YAl12Cd2AsO21 (P21); ML-r2SCAN; max. energy harvesting FoM 4.63 GPa
CsLi<sub>2</sub>ICl<sub>2</sub> (Cmcm); ML-r2SCAN + spin-orbit coupling; valence-band spin-splitting constant 0.0000 eV Å
BLuO<sub>3</sub> (P2<sub>1</sub>/c), T = 300 K; ML-r2SCAN+rVV10; lattice thermal conductivity at a grain size of 100 nm 2.99 W/m-K
BaTe (Fm-3m), (110) surface; ML-r2SCAN+rVV10; estimated surface bandgap E<sub>g</sub> 1.66 eV
Co<sub>2</sub>Ni<sub>2</sub>SnSb (I-42d); ML-r2SCAN; phonon free energy F<sub>ph</sub>(298 K) -19 meV atom⁻¹
K2PbCu(NO2)6 (Fmmm); ML-r2SCAN; E(next same-spin CB) − E(lowest CB) 0.94 eV
Ti<sub>2</sub>Ni<sub>3</sub>Sn (P6<sub>3</sub>/mmc); ML-r2SCAN; fractional change in magnetic moment per fractional change in volume 1.66
Cd<sub>5</sub>Be<sub>22</sub>O<sub>27</sub> (Imm2); ML-PBE0; magnetic moment per atom 0.000 Bohr magnetons per atom
K<sub>2</sub>NaRh<sub>3</sub>F<sub>12</sub> (R-3m); ML-r2SCAN shifted to the HSE06 gap; theoretical maximum power conversion efficiency of a 0.5 μm thick solar cell from direct absorption 1.3 %
Rb<sub>2</sub>NiPd<sub>2</sub>O<sub>6</sub> (C2); ML-r2SCAN+U; E(next same-spin CB) − E(lowest CB) 0.09 eV
BaLaGaO<sub>4</sub> (P2<sub>1</sub>2<sub>1</sub>2<sub>1</sub>); ML-HSE06; electronic polarizability 12.7 Å³ per formula unit
YAg(SO<sub>4</sub>)<sub>2</sub> (R-3); ML-r2SCAN; negative ratio of transverse to axial strain 0.327